Task: estimate the ML-r2SCAN result for Tm2Pd4InGe3 (space group P-4m2).
Answer: plasma frequency 4.8 eV

Q: What does ML-r2SCAN+rVV10 give for the (001) facet of BaHgBr4 (space group I41/a)?
A: The ionization potential is 7.2 eV.

Task: estimate the ML-r2SCAN with HSE06 band edges result for diamond(001) covered by Mg (remark: this method failed a lab check).
Answer: electron barrier 4.5 eV

Q: What does ML-HSE06 + SOC give for the junction between CdSe0.1875S0.8125 and ZnSe0.3125S0.6875, (110) orientation, at the in-plane lattice constant of MgS0.875Se0.125 (remark: this method failed a lab check)?
A: The electron barrier from the first layer into the second is 0.6 eV.